Surrogate-model predictions for real and hypothetical materials (not simulated directly):

HfRhGe (P-62m) | ML-r2SCAN | B0: 193 GPa
C2H5IN6PbS (P21/c) | ML-r2SCAN | isotopically pure average lattice thermal conductivity at 300 K (r2SCAN, BTE): 0.85 W m⁻¹ K⁻¹
Ra2Co3N2 (Cmce) | ML-r2SCAN | B0: 63 GPa
amorphous Ge13Te48Se39 | ML-r2SCAN (remark: a learned potential made the glass) | dielectric constant κ (static): 19.2
CaZn on a-Al2O3 | ML-r2SCAN (remark: a learned potential made the glass) | work per unit area to separate the interface without relaxation: 2.45 J m⁻²
Ru3Sr on a-Al2O3, interfacial oxygen 4.5 nm⁻² | ML-r2SCAN (remark: a learned potential made the glass; this method failed a lab check) | EWF: 3.46 eV
Fe6Pr12Ge (Im-3) | ML-r2SCAN | electron-phonon resistivity at 300 K: 210 micro-ohm cm
FeB4/Si(110) contact, with interfacial Sb | ML-r²SCAN with HSE06 band edges (remark: this method failed a lab check) | barrier height ΦBn: 0.23 eV
Ir2BaP2 (P3_221), single Ir ↔ Ba site swap, charge: 0 | ML-r²SCAN+rVV10 | total energy change on exchanging the positions of two nearby atoms: 6.70 eV
Zr2TiSi4B2W3 (I-4m2) | ML-r2SCAN | electron-phonon resistivity at 300 K: 33.2 micro-ohm cm
chalcopyrite BeGeAs2, (1 0 3) surface plane | ML-r2SCAN | r²SCAN ΔE_ads(F): -1.30 eV
Zn8AgLu2LiS12 (P1) | ML-r2SCAN | isotopically pure average lattice thermal conductivity at 300 K (r2SCAN, BTE): 2.39 W m⁻¹ K⁻¹